Approximate values: calculated results with some random noise added.

In the case of the TaN(110)–1L-ZrSe$_{2}$ interface, the ideal work of separation (unrelaxed) from approximate r2SCAN+rVV10 is about 2.03 J m⁻².
Result for a largely disordered Cd$_{3}$Ca/amorphous Al$_{2}$O$_{3}$ gate stack, with 2 interfacial O atoms per nm² (remark: a learned potential made the glass), approximate r2SCAN level, work of separation W$_{sep}$ without relaxation: 2.69 J m⁻².
For the IrO$_{2}$(110)–1L-MoSe$_{2}$ interface, the ideal work of separation (unrelaxed) expected from approximate r2SCAN+rVV10 is 0.6 J m⁻².
Question: For a Sn$_{3}$Pt/amorphous ZrO$_{2}$ gate stack (remark: a learned potential made the glass), what is the work of separation W$_{sep}$ without relaxation in approximate r2SCAN? Answer: about 0.57 J m⁻².
Based on approximate r2SCAN+rVV10, the ideal work of separation (unrelaxed) for the VS$_{2}$–1L-GeSe interface is estimated at about 0.2 J m⁻².
For the work of separation W$_{sep}$ without relaxation for a crystalline TaTi/amorphous HfO$_{2}$ gate stack (remark: a learned potential made the glass), the approximate r2SCAN value is about 3.6 J m⁻².
